{"compound": "a-Ga0.56Y0.19Si0.19La0.06O1.595", "method": "ML-r2SCAN+rVV10", "remark": "a learned potential made the glass", "density [g/cm³]": 4.7}
{"compound": "monolayer SnSe/Os(10-10)", "method": "ML-r2SCAN+rVV10 with HSE06 band edges", "remark": "this method failed a lab check", "electron barrier [eV]": 0.6}
{"compound": "Ca2Nb2O7", "space_group": "P2/c", "system": "(100) surface", "method": "ML-r²SCAN", "ionization energy [eV]": 6.0}
{"compound": "amorphous Ta65Ni35 oxide", "method": "ML-r2SCAN+rVV10", "remark": "a learned potential made the glass", "density [g/cm³]": 7.4}